* triclinic K2Au2SnS4 (P-1): ML-r2SCAN+rVV10 conduction-band effective mass 0.52 mₑ
* MgO (100)/CuInS2 (101): ML-r2SCAN+rVV10 (remark: this method failed a lab check) W_sep 0.36 J/m^2
* ZnAl2Se4 (100)/TiO3 (001) [P2_1/m] heterojunction: ML-r2SCAN+rVV10 with HSE06 band edges valence band offset (ZnAl2Se4 relative to TiO3) 0.55 eV
* CuAl2-structured W2B (101) covered by Sr (001): ML-r2SCAN+rVV10 (remark: this method failed a lab check) W_sep 2.11 J/m^2
* ML HfSe2/VS2: ML-r2SCAN+rVV10 with HSE06 band edges (remark: this method failed a lab check) φBn 0.77 eV
* trigonal V4Co6Cu5GeB4 (P-3m1), (01-11) face: ML-DFT (r2SCAN) surface formation energy 2.40 J/m^2
* interface of β-(Al0.625Ga0.375)2O3 with β-Al0.5In0.5GaO3 on β-Ga2O3(010): an ML model of a dielectric-dependent hybrid+SOC (remark: this method failed a lab check) conduction band offset (β-Al0.5In0.5GaO3 relative to β-Al1.25Ga0.75O3) -1.40 eV
* orthorhombic HfSnGeO6 (Pna2_1): ML-DFT (r2SCAN) static relative permittivity 15.5
* monolayer ZrSe2 on Os(0001): ML-r2SCAN+rVV10 work per unit area to rigidly separate the interface 1.47 J/m^2
* glassy Fe-B-Si (29 at.% B and 6 at.% Si, balance Fe): ML-DFT (r2SCAN) (remark: a learned potential made the glass; the modulus is about 15% above a fully relaxed glass's) Young modulus 203 GPa
* orthorhombic Ba9La3Zn6Cu11 (Cmm2), (1 5 0) face: ML-DFT (r2SCAN) E_vac − EF 2.46 eV
* tetragonal Mg2Ta3InGa4 (P-4m2): ML-DFT (r2SCAN) intraband plasma frequency 2.97 eV
* rhombohedral Rb3La2AuS4 (R-3m): ML-r2SCANh high-frequency dielectric constant 4.38
* Ba2ZnAs2 (010)/monoclinic ZrO2 (110) heterojunction: ML-r2SCAN+rVV10 with HSE06 band edges valence band offset (Ba2ZnAs2 relative to ZrO2) 3.45 eV
* InSb/Mg0.1875Cd0.125Zn0.6875O on ZnO(0001): ML-HSE06+SOC (remark: this method failed a lab check) valence band offset (InSb relative to Mg0.1875Cd0.125Zn0.6875O) 2.23 eV
* HfAlON glass (30.7 at.% Hf, 9.2 at.% Al, 30.1 at.% O and 30.1 at.% N): ML-DFT (r2SCAN) (remark: a learned potential made the glass) static k value 21.7
* GeS (I4/m): ML-hybrid DFT (HSE06) high-frequency dielectric constant 7.56
* spinel-structured MgAl2O4 (001) covered by Os (0001): ML-r2SCAN+rVV10 with HSE06 band edges φBn 3.67 eV
* hexagonal C (P6_3/mmc), dilute Cu impurity: ML-r2SCAN+rVV10 dissolution energy from the elemental solute 6.87 eV
* NbGaPt (Pnma): ML-r2SCAN, quasi-harmonic to first order direction-averaged linear expansion coefficient αL(300 K) computed with the r2SCAN functional 8.4 10⁻⁶/K
* monoclinic LiAl(PO4)F (C2/c): ML-DFT (r2SCAN) incompressibility 128 GPa
* crystalline Os gate electrode on a-ZrO2: ML-DFT (r2SCAN) (remark: a learned potential made the glass; this method failed a lab check) effective work function 4.56 eV
* TiZrHfON glass (21.4 at.% Ti, 7.3 at.% Zr, 5.9 at.% Hf, 58.3 at.% O and 7.2 at.% N): ML-r2SCAN with HSE06's shift (remark: a learned potential made the glass; this method failed a lab check) predicted Tauc-plot optical bandgap 3.63 eV
* tetragonal Ca2NiN2 (I4/mmm), neutral nitrogen vacancy, in the nitrogen-rich limit: ML-DFT (r2SCAN) formation energy E_f 2.32 eV
* CdS (P63mc), (11-22) surface: ML-DFT (r2SCAN) surface formation energy 0.57 J/m^2
* orthorhombic Ta2Y3B6 (Cmmm): ML-DFT (r2SCAN) intraband plasma frequency 3.23 eV
* Fe2Ge2O7 (P-1), (010) surface: ML-RPBE RPBE ΔE_ads(*C) 4.17 eV
* zirconium tantalum hafnium gallium oxide glass (Ta/(Zr+Ta+Hf+Ga) = 0.17, Hf/(Zr+Ta+Hf+Ga) = 0.14, Ga/(Zr+Ta+Hf+Ga) = 0.11): ML-r2SCAN+rVV10 (remark: a learned potential made the glass) ρ 6.56 g/cm3
* rhombohedral Hf3CrN6 (R-3): ML-DFT (r2SCAN) formation energy -1.36 eV per atom
* monoclinic Sc2Ti2Al6FeW (P2_1/c): ML-DFT (r2SCAN) predicted energy gap 0.00 eV
* Ba3Be2Sc2P2O5 (I4/mmm): ML-DFT (r2SCAN) predicted energy gap 1.00 eV
* amorphous Ge62Si25Ga8Al5 oxide: ML-r2SCAN+rVV10 (remark: a learned potential made the glass) Young modulus 50.9 GPa